ML estimates for known or invented materials (not calculations):

Crystal & Space group & Method & Remark & Predicted bandgap [eV] \\
\hline
Hg$_{3}$Ca$_{4}$Cs$_{2}$S$_{8}$ & P$\bar{1}$ & ML-HSE & - & 2.89 \\
LaMgGeSi & P2/m & ML-HSE & - & 0.00 \\
La$_{12}$GaMg$_{3}$Al$_{5}$Se$_{27}$ & P3 & ML-HSE & - & 1.74 \\
LuY(BO$_{3}$)$_{2}$ & R$\bar{3}$ & ML-HSE & - & 6.96 \\
Ba$_{3}$Y$_{2}$Bi$_{4}$O$_{18}$ & Pnma & ML-HSE & - & 2.26 \\
CsPbSe & P63mc & ML-HSE & - & 0.22 \\
Ba$_{8}$Mn$_{3}$Ta$_{4}$O$_{24}$ & P$\bar{3}$m1 & ML-HSE & - & 3.51 \\
K2CuAsCl6 & C2 & ML-HSE & - & 2.23 \\
Pr$_{2}$SiO$_{5}$ & C2/c & ML-HSE & 4f levels left out & 6.12 \\
Cu2MnGeSe4 & Cm & ML-HSE & - & 0.99 \\
AgBi$_{2}$O$_{2}$(PO$_{4}$) & Pna2$_{1}$ & ML-HSE & - & 3.80 \\
Sr3CdO4 & C2/m & ML-HSE & - & 3.80 \\